Ba3ScCoTeS3 (P-3), (0001) surface by ML-r2SCAN+rVV10 → E_surf 0.70 J/m^2
BiMo₂O₇ (P1̄, triclinic), (122) surface plane by ML-r²SCAN → E_surf 0.45 J/m^2
Hf₃V₂ (C2/c, monoclinic), (010) surface plane by ML-r²SCAN → E_surf 2.00 J/m^2
CuFrGeTe₃ (P42₁2, tetragonal), (201) surface plane by ML-r²SCAN → E_surf 0.17 J/m^2